Values estimated by a neural network (not calculations):

When Lu2Ni2Li3O8 (P-1) is calculated with ML-r2SCAN+U, the predicted energy gap is 0.62 eV.
When an As(0001) contact to single-layer Bi2Se3 is calculated with ML-r2SCAN+rVV10, the ideal work of separation (unrelaxed) is 0.28 J/m².
When ScMg2KB2S6 (P6_3/m) is calculated with ML-HSE (remark: without LO-TO splitting), the top zone-centre optical mode is 966 cm⁻¹.
We ran ML-HSE06 + SOC on the AlGaP (56.25% Al)/AlP heterojunction grown on In0.0625Al0.9375P(001) (remark: this method failed a lab check) and found that its VBM of Al0.5625Ga0.4375P relative to AlP is 0.28 eV.